Surrogate-model predictions

Formula, Space group, System, Method, Result
alpha-quartz SiO2, P3221, H_i defect next to the Na_Si substitutional defect, ML-estimated HSE06, binding energy of the complex formed via Na_Si(-1) + H_i(+1) → Na_Si–H_i(0) 3.16 eV
"SiGe, ordered as zinc blende (the real alloy is random)", -, I_Si substitutional defect as a nearest neighbour of B at a site normally held by Ge, estimated HSE06, binding energy (attraction positive) for B_Ge(-1) + I_Si(+3) → B_Ge–I_Si(+2) 1.09 eV
3C-SiC, -, nearest-neighbor pair of S replacing a C atom and O at a C site, ML-HSE06, binding energy (positive if they attract) (O_C(0) + S_C(+2) → O_C–S_C(+2)) 0.95 eV
zinc-blende InP, F-43m, boron at an indium site next to a cadmium atom occupying an indium site, ML-predicted HSE06, binding energy when E_F lies at mid-gap 0.04 eV
InGaZnO4, P2/m, "single Ti atom replacing In in the first coordination shell of Ge at a site normally held by Zn, an ordered alloy", ML-HSE06, binding energy (positive if they attract) (Fermi level at mid-gap) -0.53 eV
monoclinic ZrO2, -, K_Zr substitutional defect next to the Na-on-Zr substitution, estimated HSE06, binding energy (positive if they attract) (K_Zr(-1) + Na_Zr(-1) → K_Zr–Na_Zr(-2)) 1.55 eV
rutile GeO2, -, first-neighbour pair formed by a single Zn atom replacing Ge and substitutional C on the O site, ML-estimated HSE06, E_B (neutral) 3.96 eV
diamond cubic Si, -, Pd on Si's site next to Sn on Si's site, ML-HSE06, "energy lowering upon pairing, Pd_Si(+1) + Sn_Si(0) → Pd_Si–Sn_Si(+1) 0.24 eV"
beta-Si3N4, P63/m, substitutional Sc on the Si site and a single Ag atom replacing Si on neighbouring sites, ML-estimated HSE06, "binding energy, neutral complex from neutral partners 0.64 eV"
zinc-blende GaP, -, Be_i-C_i pair, estimated HSE06, neutral complex dissociation energy 2.48 eV
zinc-blende GaAs, F-43m, Na substituting for Ga paired with a Cr atom at an interstitial site, surrogate HSE06, binding energy (positive if they attract) (between neutral defects) 2.35 eV
HfZrO4, Pc, "nearest-neighbor pair of selenium substituting for oxygen and scandium in place of one hafnium atom, an ordered alloy", estimated HSE06, binding energy evaluated at the host's own trapped hole's level 1.72 eV
wurtzite GaN, P63mc, complex of an aluminum atom occupying a gallium site and tungsten in place of one gallium atom, ML-estimated HSE06, binding energy (positive if they attract) (Fermi level at the conduction band's bottom) -0.01 eV
cubic Sc2O3, Ia-3, Fe-on-Sc substitution with a single N atom replacing O as its nearest neighbour, ML-HSE06, "complex binding energy, Fe_Sc(0) + N_O(0) → Fe_Sc–N_O(0) 0.74 eV"
wurtzite AlN, -, O_N-Te_N pair, surrogate HSE06, complex binding energy for total charge 0 1.54 eV
"hafnon, HfSiO4", -, first-neighbour pair formed by Mg substituting for Si and Si at a site normally held by Hf, surrogate HSE06, equilibrium binding energy at mid-gap 0.97 eV
theta-Al2O3, -, complex of Nb on the Al sublattice and the Si_Al substitutional defect at nearest-neighbour separation, estimated HSE06, complex binding energy for total charge 0 0.82 eV
monoclinic HfO2, -, nearest-neighbor pair of strontium replacing a hafnium atom and selenium substituting for oxygen, ML-estimated HSE06, reaction energy gain for Se_O(0) + Sr_Hf(-2) → Se_O–Sr_Hf(-2) 0.48 eV
beta-Ga2O3, C2/m, single Na interstitial directly beside interstitial Ga, ML-HSE06, binding energy (positive if they attract) (Ga_i(+1) + Na_i(+1) + 2 e⁻ → Ga_i–Na_i(0)) -0.08 eV
ZrSiO4, I41/amd, Al at a Zr site next to Cd in place of one Zr atom, ML-estimated HSE06, binding energy (positive if they attract) (Al_Zr(0) + Cd_Zr(0) → Al_Zr–Cd_Zr(0)) 0.77 eV
bulk hexagonal BN, -, Ta_B-Cu_i complex, surrogate HSE06, defect-pair binding energy for Ta_B(0) + Cu_i(-1) → Ta_B–Cu_i(-1) 2.74 eV
rutile SnO2, -, B occupying one Sn site and Si on the Sn sublattice on neighbouring sites, ML-estimated HSE06, binding energy associated with B_Sn(-1) + Si_Sn(0) → B_Sn–Si_Sn(-1) 0.25 eV
rhombohedral LaAlO3, -, "Ta substituting for Al paired with an extra, interstitial H atom", ML-predicted HSE06, binding energy (positive if they attract) (Ta_Al(+1) + H_i(-1) → Ta_Al–H_i(0)) 0.99 eV
tungstenite (WS2), P63/mmc, C_S-Li_i pair, ML-predicted HSE06, binding energy (positive if they attract) (C_S(-1) + Li_i(+1) → C_S–Li_i(0)) 0.89 eV